Estimates for ideal, clean interfaces

According to estimated r²SCAN+rVV10, Pd3Sn(100) [Pm-3m] grown on SrF2(110) [Fm-3m] (remark: this method failed a lab check: work of separation) has a work per unit area to separate the interface into two free surfaces of 0.6 J m⁻².

At the estimated r²SCAN+rVV10 level, Ca(111) on YSi(010) (remark: this method has passed no lab check, and failed one on pairs that react) shows a reversible work per unit area to separate the interface into two free surfaces of 1.2 J m⁻².

At the estimated r²SCAN+rVV10 level, NbN(100) [Fm-3m] grown on CoF2(100) [P42/mnm] (remark: this method failed a lab check: work of separation) shows a work per unit area to separate the interface into two free surfaces of 1.4 J m⁻².

At the estimated r²SCAN+rVV10 level, AgSbF6(110) [Ia-3] grown on MnF2(100) [P42/mnm] shows a work per unit area to separate the interface into two free surfaces of 0.5 J m⁻².

At the estimated r²SCAN+rVV10 level, Ru(0001) [P63/mmc] grown on NbN(10-11) [P-6m2] shows a work per unit area to separate the interface into two free surfaces of 4.4 J m⁻².

At the estimated r²SCAN+rVV10 level, Os(0001) on rutile-structured GeO2(100) (remark: this method failed a lab check: a work of adhesion's change between two substrates) shows a reversible work per unit area to separate the interface into two free surfaces of 1.3 J m⁻².

According to estimated r²SCAN+rVV10, Fe(111) [Im-3m] grown on MoTe2(001) [P21/m] has a work per unit area to separate the interface into two free surfaces of 1.5 J m⁻².

At the estimated r²SCAN+rVV10 level, Nb5Si3(101) [I4/mcm] grown on Hf3Si2(110) [P4/mbm] shows a work per unit area to separate the interface into two free surfaces of 4.5 J m⁻².